Estimates, from a fitted model

# ML-estimated volume per atom [Å³]; ML-estimated Young's modulus [GPa]; ML-estimated Debye θ [K]; ML-estimated shear modulus [GPa]; ML-estimated thermal conductivity [W/mK]
orthorhombic SrGe$_{2}$Al$_{2}$O$_{8}$ (Pnma) | 14.25, 100, 432, 36, 2.52
ZrH$_{6}$C$_{4}$O$_{2}$Cl$_{4}$ | 15.28, 14, 216, 5.6, 1.89
GdSAgO$_{4}$ | 14.12, 63, 276, 24, 1.19
FeNiPtAu | 13.85, 160, 252, 58, 36.6
tetragonal Er$_{2}$InGe$_{2}$ (P4/mbm) | 21.9, 90, 231, 34, 11.7
Rb$_{5}$GaO$_{4}$ | 21.7, 33, 202, 12, 1.12
RbTbCdTe$_{3}$ | 35.5, 32, 146, 13, 0.76
Tb$_{2}$CuLi$_{3.99}$Rb$_{0.01}$Se$_{2}$O$_{12}$ | 12.02, 100, 421, 40, 2.20
PrLuTe3 | 31.8, 62, 187, 25, 0.97
InC$_{4}$N$_{2}$H$_{6}$S$_{2}$ | 13.05, 17, 235, 7.0, 2.43
BaSm$_{2}$O$_{4}$ | 16.57, 140, 359, 56, 1.91
BaPtIn | 26.8, 63, 177, 23, 13.8
AgSCO | 16.50, 25, 188, 10, 0.95
Au(OI3)2 | 31.9, 21, 120, 8, 0.78
Sr2NaCo3O6 | 13.28, 110, 375, 44, 2.92
EuIr$_{2}$ | 18.29, 180, 216, 67, 11.0